Calculated results with some random noise added

## bulk hexagonal BN, Be occupying one B site directly beside one C atom in place of a host N atom
approximate HSE06 results
transition level above valence band (+1/0): 0.15 eV

## baddeleyite-type HfO2, Ba_Hf-Mg_Hf complex
approximate HSE06 results
remark: the host may rearrange around Ba_Hf–Mg_Hf(-2)
transition level for -2/-4 relative to the VBM: 2.2 eV

## rhombohedral LaAlO3, 1NN complex of substitutional Si on the Al site with the V_La defect
approximate HSE06 results
ε(-1/-2) referenced to the valence band edge: 0.49 eV

## α-Al2O3 (R-3c), Ti-on-Al substitution with one H atom in an interstitial position as its nearest neighbour
approximate HSE06 results
binding energy when E_F lies at mid-gap: 0.12 eV

## tungstenite (WS2) (P63/mmc), N on S's site next to Ta on W's site
approximate HSE06 results
depth of the 0/-1 level below the CBM: 0.99 eV

## cubic CaF2, Y occupying one Ca site immediately neighbouring one Na atom in place of a host Ca atom
approximate HSE06 results
+1/0 thermodynamic level below the CBM: 8.4 eV

## diamond cubic Si, single Ni interstitial as a nearest neighbour of substitutional Se on the Si site
approximate HSE06 results
binding energy of the neutral pair: 0.3 eV

## AlN (P63mc), C migration by the vacancy mechanism, wurtzite, on N's site, paired with a vacancy of N, charge +2
approximate HSE06 results
kinetic barrier to long-range diffusion (within the (0 0 1) plane): 3.2 eV